Machine-learning estimates, not calculations

Crystal & Functional & Remark & Result \\
\hline
CuAu(101) on a scheelite-type SrMoO4(001) substrate & surrogate r²SCAN+rVV10 & this method failed a lab check: a work of adhesion's change between two substrates & separation work 0.5 J/m2 \\
LaSe(100) [Fm-3m]/IrO2(110) [P42/mnm] & surrogate r²SCAN+rVV10 & - & ideal work of separation (W_sep) 3.6 J/m2 \\
LaCuO3(01-12) [R-3c]/CsPbCl3(100) [Pm-3m] & surrogate r²SCAN+rVV10 & this method failed a lab check: work of separation & ideal work of separation (W_sep) 1.1 J/m2 \\
MgB2(10-11) [P6/mmm]/W2B(101) [I4/mcm] & surrogate r²SCAN+rVV10 & - & ideal work of separation (W_sep) 4 J/m2 \\
TaB(010) [Cmcm]/MnPt(001) [P4/mmm] & surrogate r²SCAN+rVV10 & - & ideal work of separation (W_sep) 4.8 J/m2 \\
Y3Ge4(001) [Cmcm]/CaZnF4(101) [I41/a] & surrogate r²SCAN+rVV10 & this method failed a lab check: work of separation & ideal work of separation (W_sep) 1.8 J/m2 \\
La(001) on a berlinite-type GaPO4(01−12) substrate & surrogate r²SCAN+rVV10 & this method failed a lab check: a work of adhesion's change between two substrates & separation work 2.2 J/m2 \\
NdMg2(110) [Fd-3m]/GdTaO4(010) [P2/c] & surrogate r²SCAN+rVV10 & this method failed a lab check: work of separation & ideal work of separation (W_sep) 1.3 J/m2 \\
Sn(101) [I41/amd]/HfTe3(001) [P21/m] & surrogate r²SCAN+rVV10 & - & ideal work of separation (W_sep) 0.6 J/m2 \\
Zr2Ni(110) [I4/mcm]/ScB2(0001) [P6/mmm] & surrogate r²SCAN+rVV10 & - & ideal work of separation (W_sep) 7.4 J/m2 \\
Sr4P2O(001) [I4/mmm]/Si2CN4(100) [Aea2] & surrogate r²SCAN+rVV10 & - & ideal work of separation (W_sep) 1.1 J/m2 \\
GaN(10-10) [P63mc]/KAuO2(011) [Pmmm] & surrogate r²SCAN+rVV10 & - & ideal work of separation (W_sep) 1.2 J/m2 \\
SrMg(100) [Pm-3m]/LuIr2(100) [Fd-3m] & surrogate r²SCAN+rVV10 & - & ideal work of separation (W_sep) 3 J/m2 \\
TiIr3(111) [Pm-3m]/TiO2(101) [P42/mnm] & surrogate r²SCAN+rVV10 & this method failed a lab check: work of separation & ideal work of separation (W_sep) 2.2 J/m2 \\
Ru(0001) on an anti-anatase-type Mo2N(101) substrate & surrogate r²SCAN+rVV10 & this method has passed no lab check, and failed one on pairs that react & separation work 4.3 J/m2 \\
Fm-3m PrH2(111) on P4/nmm BiOI(001) & surrogate r²SCAN+rVV10 & this method failed a lab check: work of separation & ideal work of separation (W_sep) 0.4 J/m2 \\
Ir4Si5(001) [P21/m]/MoO3(100) [Pnma] & surrogate r²SCAN+rVV10 & this method failed a lab check: work of separation & ideal work of separation (W_sep) 2 J/m2 \\
Pd(111) on a ζ-Fe2N-type Mo2C(110) substrate & surrogate r²SCAN+rVV10 & this method has passed no lab check, and failed one on pairs that react & separation work 4.2 J/m2 \\
CaF2(111) [Fm-3m]/Bi2Te2S(0001) [R-3m] & surrogate r²SCAN+rVV10 & - & ideal work of separation (W_sep) 0.2 J/m2 \\
LaBi(100) [Fm-3m]/TaAs2(20-1) [C2/m] & surrogate r²SCAN+rVV10 & - & ideal work of separation (W_sep) 1.4 J/m2 \\
Fm-3m La(110) on Fm-3m YSe(100) & surrogate r²SCAN+rVV10 & - & ideal work of separation (W_sep) 1.2 J/m2 \\
NiB(010) [Cmcm]/Nb3B4(101) [Immm] & surrogate r²SCAN+rVV10 & - & ideal work of separation (W_sep) 3.7 J/m2 \\
WSi2(101) [I4/mmm]/HfRu(111) [Pm-3m] & surrogate r²SCAN+rVV10 & - & ideal work of separation (W_sep) 4.5 J/m2 \\
CaSe(100) [Fm-3m]/Bi2O3(010) [P21/c] & surrogate r²SCAN+rVV10 & - & ideal work of separation (W_sep) 0.4 J/m2 \\
TiAl(101) [P4/mmm]/YScO3(110) [Pnma] & surrogate r²SCAN+rVV10 & this method failed a lab check: work of separation & ideal work of separation (W_sep) 2.1 J/m2 \\
V(110) on YSi(010) (CrB structure) & surrogate r²SCAN+rVV10 & this method has passed no lab check, and failed one on pairs that react & separation work 2.6 J/m2 \\
P-3m1 TiSe2(0001) on P63/mmc Zr(0001) & surrogate r²SCAN+rVV10 & - & ideal work of separation (W_sep) 2.5 J/m2 \\
La2BiO2(101) [I4/mmm]/CsAgO(110) [I4/m] & surrogate r²SCAN+rVV10 & this method failed a lab check: work of separation & ideal work of separation (W_sep) 0.8 J/m2 \\
NiSi(111) [Pnma]/Tl(10-11) [P63/mmc] & surrogate r²SCAN+rVV10 & - & ideal work of separation (W_sep) 1.8 J/m2 \\
Pnma SrRuO3(100) on P6/mmm MgB2(0001) & surrogate r²SCAN+rVV10 & - & ideal work of separation (W_sep) 3 J/m2 \\
Pm-3m SrMg(110) on P4/nmm Ta2Se(001) & surrogate r²SCAN+rVV10 & - & ideal work of separation (W_sep) 0.9 J/m2 \\
I4/mmm Sr3Ti2O7(001) on Pm-3m PbTiO3(110) & surrogate r²SCAN+rVV10 & - & ideal work of separation (W_sep) 1 J/m2 \\